All results below come from a machine-learned surrogate that estimates what the named method would give; none is a calculation or measurement. Some random noise has been added.

The ML-estimated DFT-HSE06 prediction for the pairing energy for neutral defects (positive if bound) of a complex of nickel substituting for silicon and gold substituting for silicon in zinc-blende Si$_{0.5}$Ge$_{0.5}$ (alloy in an ordered configuration) is 0.2 eV.
In this work, the attachment energy (one extra neutral interstitial joining a neutral cluster, positive if bound) for a vacancy whose nearest neighbours include four S in diamond cubic silicon (Fd-3m) after capturing an interstitial silver atom at the ML-estimated DFT-HSE06 level is 1.6 eV.
Within ML-estimated DFT-HSE06, the E$_b$ (neutral pair from neutral constituents, isolated defects minus complex) for Au on the Si site next to Li on the Si site in zinc-blende Si$_{0.5}$Ge$_{0.5}$ (ordered alloy structure) comes to 0.3 eV.
As for N on Si's site next to interstitial Mn in diamond cubic Si (Fd-3m), the pair binding energy for neutral defects (positive means attraction) with ML-estimated DFT-HSE06 comes out at 2.1 eV.
What does ML-estimated DFT-HSE06 give for the binding energy (positive if they attract) (between neutral defects) of a complex of a germanium substitutional and scandium at an interstitial site in silicon-I? 0.4 eV.
